Rough figures, taken from calculations and perturbed at random

When the N_C-P_Si pair in 3C-SiC is calculated with approximate HSE06, the fixed-charge binding energy for N_C(+1) + P_Si(+1) + 2 e⁻ → N_C–P_Si(0) is -0.18 eV.